One useful number: RbTb2Cu0.97Co0.03Se4 has an ML-estimated fundamental band gap of 1.29 eV.

One useful number: Dy₂AgBiSe₅ has an ML-estimated fundamental band gap of 0.63 eV.

One useful number: TlSb2N4Br has an ML-estimated fundamental band gap of 2.32 eV.

One useful number: AsN (Cmce) has an ML-estimated fundamental band gap of 1.56 eV.

One useful number: CsRbHgSb₄S₈ has an ML-estimated fundamental band gap of 1.73 eV.

One useful number: PrSc₀.₅Fe₀.₅O₃ has an ML-estimated fundamental band gap of 2.19 eV.

One useful number: Pb₀.₆₆Sn₀.₃₄S has an ML-estimated fundamental band gap of 0.52 eV.

One useful number: Sn₀.₉₁₇₂Ge₀.₀₇₉₈S has an ML-estimated fundamental band gap of 0.88 eV.

One useful number: orthorhombic Ba₃FeIO₄ (Pnma, No. 62) has an ML-estimated fundamental band gap of 2.04 eV.